Surrogate-model predictions

1. Nb₂Se₃(101̄) deposited on PbBi₂S₄(001): ML-predicted r2SCAN+rVV10 (remark: this method failed a lab check: work of separation) work of separation 0.42 J/m2
2. Pm-3m SrMg(110) on R-3m Ba3Nb2O8(0001): ML-predicted r2SCAN+rVV10 (remark: this method failed a lab check: work of separation) work of separation 0.61 J/m2
3. Sn(100) on CaWO4(001) (scheelite structure): ML-predicted r2SCAN+rVV10 (remark: this method failed a lab check: a work of adhesion's change between two substrates) work of separation 0.32 J/m2
4. TaN(112̄0) (P6̄2m) deposited on CuInTe₂(001): ML-predicted r2SCAN+rVV10 (remark: this method failed a lab check: work of separation) work of separation 0.64 J/m2
5. BaCu₂Se₂(101) deposited on Ge₄As₂Te₇(0001): ML-predicted r2SCAN+rVV10 work of separation 0.36 J/m2
6. Ta₅Si₃(110) deposited on Mo₅Si₃(110): ML-predicted r2SCAN+rVV10 work of separation 5.68 J/m2
7. Fe₃C(010) deposited on GeF₂(101): ML-predicted r2SCAN+rVV10 (remark: this method failed a lab check: work of separation) work of separation 1.8 J/m2
8. I4/mmm Dy2O2Te(103) on C2/c MgGeO3(110): ML-predicted r2SCAN+rVV10 work of separation 1.08 J/m2
9. Pnma ZrGe(110) on Fm-3m ScAs(100): ML-predicted r2SCAN+rVV10 work of separation 1.27 J/m2
10. Bi₂In₄S₉(100) deposited on BeTe(100): ML-predicted r2SCAN+rVV10 work of separation 0.55 J/m2
11. Fe(110)/C54-type TiSi₂(010) stack: ML-predicted r2SCAN+rVV10 (remark: this method has passed no lab check, and failed one on pairs that react) work of separation 4.05 J/m2
12. Pd₂Si(112̄1) deposited on TiIr₃(111): ML-predicted r2SCAN+rVV10 work of separation 4.13 J/m2